The numbers that follow are not calculations or measurements: all are machine-learned estimates of what the specified method would give. Some random noise has been added.

Surrogate hybrid DFT (HSE06) predicts the binding energy (positive if they attract) (between neutral defects) for the Cu(i)-Ru(Si) complex in zinc-blende Si0.5Ge0.5 (ordered alloy) to be 1.56 eV.
What does surrogate DFT (r2SCAN) give for the segregation energy (dopant energy at the best interface site minus that inside the semiconductor) of TaPt2 on Si(100) with substitutional S at the interface (remark: an idealized interface)? -2.1 eV.
The surrogate hybrid DFT (HSE06) prediction for the pairing energy (neutral defects, positive means attraction) of a Ga atom occupying a Ti lattice site neighboring interstitial Au (Ga$_\text{Ti}$–Au$_\text{i}$) in tetragonal strontium titanate (I4/mcm, tetragonal) is 0.9 eV.
For Bi at the Ga position paired with Co at an interstitial site in zinc-blende GaAs (F-43m), surrogate hybrid DFT (HSE06) gives the pairing energy (positive if bound) for neutral defects as about 0.8 eV.
For interstitial Cl at the ScGe (CrB type)/Si(110) interface (remark: an idealized interface), surrogate DFT (r2SCAN) gives the segregation energy (negative when the best interface site is more stable than a site inside the semiconductor) as about -3.5 eV.
Surrogate hybrid DFT (HSE06) total complex binding energy (summed formation energies of the neutral constituents minus that of the neutral cluster) for a vacancy decorated with two Te on adjacent substitutional sites in germanium (Ge): 4.79 eV.
Surrogate hybrid DFT (HSE06) | a B–W defect pair (B_Ge–W_Ge) in zincblende Si0.5Ge0.5 (F-43m, No. 216, ordered alloy) | binding energy for neutral defects (positive means attraction) | about -0.2 eV
When a V_Y-N_i pair in C-type yttrium(III) oxide is treated with surrogate hybrid DFT (HSE06), the binding energy for neutral pair from neutral constituents (positive means attraction) is 4.0 eV.
The surrogate DFT (r2SCAN) data give the interfacial dopant segregation energy for an extra W atom between lattice sites in the interfacial region of Ca (fcc)/Si(110) (remark: an idealized interface) as -2.33 eV.
For the vanadium adatom and an added Co atom on top of the layer in adjacent positions in the MoS2 monolayer lattice (remark: all defects neutral), the surrogate hybrid DFT (HSE06) pair binding energy is 3.12 eV.
For an interface between V5Si3 and Ge(100) containing a single Si atom replacing Ge (remark: an idealized interface), we find the surrogate DFT (r2SCAN) best-site segregation energy (interface minus semiconductor interior) to be -0.2 eV.
Here the segregation energy per dopant atom for interstitial Zn where Sb (arsenic type) meets Si(110) (remark: an idealized interface) is given by surrogate DFT (r2SCAN) as about -2.0 eV.
The predicted interfacial work of separation for a film of CuZn(110) on Mo2C(111) with 8.2 atoms of N per square nanometre at the interface (remark: this method has passed no lab check, and failed one on pairs that react), using surrogate r2SCAN+rVV10, is 1.92 J/m2.
